Estimates for ideal, clean interfaces

Formula & Method & Remark & Ideal work of separation [J/m^2] \\
\hline
Ni(111) on top of corundum-type In2O3(0001) & surrogate r²SCAN+rVV10 & this method failed a lab check: a work of adhesion's change between two substrates & 1.58 \\
LaSe(100) on SrIn2P2(0001) & surrogate r²SCAN+rVV10 & this method failed a lab check: work of separation & 1.43 \\